Estimates, from a fitted model

For each compound: ML-estimated energy gap [electron volts]; ML-estimated highest optical mode frequency [cm⁻¹]; ML-estimated thermal conductivity [W/(cm K)]; ML-estimated volume per atom [Å³]; ML-estimated formation energy [eV/atom]
NaCdBr3 | 4.10, 201, 0.0062, 28, -1.37
La1.98Dy0.02O2Se | 3.70, 394, 0.054, 20, -3.54
Na4Mg0.8Cd0.2Ge2Se6 | 2.49, 314, 0.0066, 25, -1.01
I2O7 | 3.11, 910, 0.056, 14.4, -0.14
RbNdS1.94O0.06 | 3.59, 269, 0.0197, 29, -2.12
HgGaInSe4 | 1.72, 253, 0.0104, 27, -0.58
Pb4Sb3O8Cl | 2.78, 667, 0.0102, 18.9, -1.34
Ga1.46Sb0.54Se0.15 | 0.69, 219, 0.079, 24, -0.16